In place of calculations or measurements, all entries below give a machine-learned model's estimate of what the named method would yield. Some random noise has been added.

Estimated pairing energy (> 0 is attractive) for neutral defects for the fluorine–nickel complex (F(Si)–Ni(i)) in zinc-blende SiGe (chemically ordered alloy) (ML-estimated HSE): about 1.8 eV.
The binding energy (positive if they attract) (between neutral defects) that ML-estimated HSE assigns to the complex formed by Sc on the Si site and Cu on the Si site in zincblende SiGe (ordered alloy structure) is about 0.74 eV.
For a vacancy decorated with three As and one Si on adjacent substitutional sites in diamond-cubic Ge (Fd-3m), ML-estimated HSE gives the total binding energy (neutral cluster relative to all its separate neutral parts, positive if bound) as 4.22 eV.
For Cu on Si's site next to interstitial Nb in zinc-blende SiGe (F-43m, an ordered alloy), we find the ML-estimated HSE Eb (neutral pair from neutral constituents, energy released on pairing) to be 2.3 eV.
The value we adopt for the ML-estimated HSE Eb for neutral defects (energy cost of separating the pair) of an Au–Fe defect pair (Au_Ge–Fe_i) in zinc-blende Si0.5Ge0.5 (F-43m, ordered alloy structure) is 1.3 eV.
The binding energy (positive if they attract) (between neutral defects) for Sn on Ge's site next to interstitial Ru in diamond-cubic Ge (Fd-3m), according to ML-estimated HSE, is 0.5 eV.
Estimated binding energy Eb (energy released on pairing) for neutral pair from neutral constituents for As on Ge's site next to Fe on Ge's site in zinc-blende SiGe (F-43m, an ordered alloy) (ML-estimated HSE): 1.7 eV.
